Machine-learning estimates, not calculations

| compound | space group | system | theory | result |
|---|---|---|---|---|
| polar orthorhombic HfO2 | - | sulfur in place of one oxygen atom paired with interstitial copper | surrogate HSE06 | fixed-charge binding energy for S_O(+4) + Cu_i(+2) → S_O–Cu_i(+6) -1.18 eV |
| bixbyite Sc2O3 | - | Sc vacancy adjacent to a single Cl interstitial | estimated HSE06 | binding energy (positive if they attract) (v_Sc(-3) + Cl_i(+1) → v_Sc–Cl_i(-2)) 2.61 eV |
| bixbyite In2O3 | Ia-3 | Si substituting for In next to the Sb_In substitutional defect | ML-HSE06 | binding energy (positive if they attract) (between neutral defects) -0.23 eV |
| bixbyite Y2O3 | - | Be on Y's site next to interstitial O | ML-HSE06 | reaction energy gain for Be_Y(-1) + O_i(-2) → Be_Y–O_i(-3) -0.31 eV |
| cubic InP | F-43m | Na at a site normally held by In as a nearest neighbour of Na at an interstitial site | estimated HSE06 | energy gain upon Na_In(-2) + Na_i(+1) → Na_In–Na_i(-1) 0.88 eV |
| bulk hexagonal BN | - | Na on B's site next to interstitial Co | estimated HSE06 | binding energy (positive if they attract) (between neutral defects) 5.82 eV |
| HfZrO4 | Pc | single C atom replacing Hf as a nearest neighbour of S at a site normally held by O, an ordered alloy | ML-predicted HSE06 | neutral complex dissociation energy 2.48 eV |
| rutile (O2Ti) | - | pair made of vanadium at an interstitial site and a boron atom occupying a titanium lattice site | ML-estimated HSE06 hybrid DFT | binding energy (B_{Ti}^-1 + vanadium_{i}^+2 → (B_{Ti}-vanadium_{i})^+1, positive = bound) 1.03 eV |